Approximate values from a learned model for known or invented materials (not simulated directly):

According to ML-DFT (r2SCAN), Bi$_{3}$Mn$_{27}$ScY$_{3}$ in Cmmm, #65 has a lead of parallel spins over the best other order of -140 meV per magnetic atom.
According to ML-DFT (r2SCAN), La$_{2}$S$_{8}$ScSn$_{8}$Te$_{2}$ in R3m, #160 has an elastic constant (C33) of 64 GPa.